Compound & Space group & System & Method & Frequency below which phonons contribute 90% of κ$_L$ [cm-1] \\
\hline
O$_2$RbSm & P6$_3$/mmc & 300 K & ML-r²SCAN & 156 \\
h-HoMnO$_3$ & - & 300 K & ML-r2SCAN+U & 144 \\
Ca$_6$MnO$_8$ & Fm-3m & 300 K & ML-r²SCAN & 233 \\
Ba$_2$GaSe$_4$ & P2$_1$/c & 300 K & ML-r2SCAN+rVV10 & 86 \\
LaScSe$_6$Y$_2$ & R3 & 300 K & ML-r2SCAN+rVV10 & 96 \\
ScIn7Te12 & Pnma & at 300 K & ML-r2SCAN+rVV10 & 53.9 \\
B$_3$InP$_4$ & I-42m & 300 K & ML-r²SCAN & 247 \\
B$_2$O$_6$Sr$_2$Zn & C2/m & 300 K & ML-r²SCAN & 221 \\
Al$_8$C$_7$Ti & R-3m & 300 K & ML-r²SCAN & 378 \\
K$_2$PbS$_2$ & Pbam & 300 K & ML-r²SCAN & 98 \\
C$_6$N$_6$NiPt & Fm-3m & 300 K & ML-r²SCAN & 162 \\
SrCu3O4 & Cmmm & at 300 K & ML-r²SCAN & 241 \\
Cs$_2$Hg$_2$S$_9$Ti$_3$ & R-3m & 300 K & ML-r2SCAN+rVV10 & 160 \\
Ca$_3$O$_{12}$Te$_2$Zn$_3$ garnet & - & 300 K & ML-r²SCAN & 124 \\
Y2WO5 & Cc & at 300 K & ML-r2SCAN+U & 148 \\
Rb$_2$Te$_2$Zn & Ibam & 300 K & ML-r2SCAN+rVV10 & 69.3 \\
Ge$_2$NaP$_3$ & Cmc2$_1$ & 300 K & ML-r²SCAN & 130 \\
MgCd2As2 & P-3m1 & at 300 K & ML-r²SCAN & 116 \\
AgAl$_5$S$_8$ & F-43m & 300 K & ML-r²SCAN & 226 \\
C7H6FNS & P-1 & at 300 K & ML-r2SCAN+rVV10 & 145 \\
GaO$_{27}$V$_9$Y$_2$ & P2$_1$ & 300 K & ML-r²SCAN & 363 \\
CaO$_4$Sr$_3$ & Cmmm & 300 K & ML-r²SCAN & 178 \\
K$_2$Mo$_3$S$_{13}$ & P31m & 300 K & ML-r²SCAN & 99 \\
As$_3$Ba$_6$Ca$_2$Sb$_3$Sr & Cmc2$_1$ & 300 K & ML-r2SCAN+rVV10 & 95 \\